Estimates for ideal, clean interfaces

Compound  Method  Remark  Result
Al(111) on a ruthenium diboride-structured OsB2(110) substrate  ML-predicted r2SCAN+rVV10  this method has passed no lab check, and failed one on pairs that react  reversible work per unit area to separate the interface into two free surfaces 2.73 J/m²
P63/m Nb3Se4(10-10) grown on Pnma Pt2Ge3(201)  ML-predicted r2SCAN+rVV10  -  work per unit area to separate the interface into two free surfaces 1.61 J/m²
C2/c BiO2(111) on P41212 TeO2(110)  ML-predicted r2SCAN+rVV10  -  work per unit area to separate the interface into two free surfaces 1.06 J/m²
C2/m TiO(201) on P63/mmc Tl(10-11)  ML-predicted r2SCAN+rVV10  -  work per unit area to separate the interface into two free surfaces 1.36 J/m²
Fm-3m Ir(100) grown on Fd-3m LaNi2(111)  ML-predicted r2SCAN+rVV10  -  work per unit area to separate the interface into two free surfaces 4.11 J/m²
P63/mmc Ru(10-11) grown on Immm Li2PdO2(001)  ML-predicted r2SCAN+rVV10  this method failed a lab check: work of separation  work per unit area to separate the interface into two free surfaces 1.18 J/m²
P63/mmc Dy(0001) grown on I41/amd YSi2(103)  ML-predicted r2SCAN+rVV10  -  work per unit area to separate the interface into two free surfaces 2.43 J/m²
Pm-3m PrB6(111) grown on I41/amd BaCu2O2(100)  ML-predicted r2SCAN+rVV10  this method failed a lab check: work of separation  work per unit area to separate the interface into two free surfaces 1.2 J/m²